Approximate values from a learned model for real and hypothetical materials.

Ca3Ni2PdMg3 (P-62m) was studied in ML-DFT-r2SCAN, where its negative ratio of transverse to axial strain equals 0.300. NaGaS2 (Pna21) was studied in ML-DFT-r2SCAN, where its highest long-wavelength LO phonon frequency ωLO equals 396 cm⁻¹. ZnAl3As3Te (Pmn21) was studied in ML-HSEsol, of the electrons alone, at long wavelengths, where its n_max − n_min equals 0.029. Co8Ru (I4/mmm) was studied in ML-DFT-r2SCAN, where its Fermi-level spin polarization magnitude equals 56.2 %. CsNbBrNO8 (P21/m) was studied in ML-r²SCAN shifted to the HSE06 gap, where its η_max of an ideal 0.5 μm thick solar cell (direct transitions only) equals 0.0 %. A H interstitial defect in K2S2 (P-62m) was studied in ML-r²SCAN+rVV10 with HSE06 band edges (remark: further charges may be stable), where its acceptor level (0/-) below Ec equals 1.47 eV. Within ML-DFT-r2SCAN, BaLaCuAg (Fmm2) is found to have an absorptive part of the interband relative permittivity at 1.25 eV of 25.8. Mg12SnGe2Pt12 (Pmm2) was studied in ML-DFT-r2SCAN, where its product of resistivity and electron mean free path along the least favourable axis equals 27.1 ×10⁻¹⁶ Ω m². RbBTe2Mo2Se4 (I-42m) was studied in ML-r²SCAN+rVV10 shifted to the HSE06 gap, where its optical constant n at 589 nm equals 3.70. Within ML-DFT-r2SCAN, Zn2Au2Sn (P4/mbm) is found to have an absorptive part of the interband relative permittivity at 0.75 eV of 95. Within ML-DFT-r2SCAN, Zr8Pd3As (Aem2) is found to have an absorptive part of the interband relative permittivity at 5 eV of 9.4. Within ML-DFT-r2SCAN, HfTi8 (I4/mmm) is found to have a daylight transmittance of a 10 nm film of 27.0 %. Within ML-r²SCAN+rVV10, C10Li4Ba2O9 (P4mm) is found to have a hole density-of-states effective mass of 6.6 m_0. Within ML-r²SCAN+U, BaCr2(SeO3)4 (P2/m) is found to have an electron DOS effective mass of 4.7 m_0. Y6Zn23 (Fm-3m) was studied in ML-DFT-r2SCAN, where its vibrational contribution to the free energy at 50 K equals 24.7 meV per atom. Within ML-DFT-r2SCAN, PuScB4 (P6/mmm) is found to have a magnetization M of 0.000 μB per atom.